Estimates, from a fitted model

# ML-estimated band gap [eV]; ML-estimated high-frequency dielectric constant
SnO0.1Te0.9 = 0.28 39
CdLuKS3 = 3.24 4.8
TlBiSeS0.99Te0.01 = 0.21 17
I4/mmm PbBiS2Cl = 1.37 10
ZrCa2S4 = 2.43 5.5
Fd-3m Mg0.95Cd0.05Al2Se4 = 3.24 5.8
K1.75Rb0.25Ga3CuSe6 = 1.78 5.2
ZnRbP = 1.69 6.7